Approximate values from a learned model for real and hypothetical materials (not calculations)

Calculations on amorphous SiO₂/HfO₂ with a mixed-oxide dipole layer (50% Ca, 50% Zr, 3.6×10¹⁴ cations/cm²) with ML-r²SCAN (remark: a learned potential made the glass; this method failed a lab check; the HfO2 is largely crystalline) yield a change in threshold voltage of -0.494 V.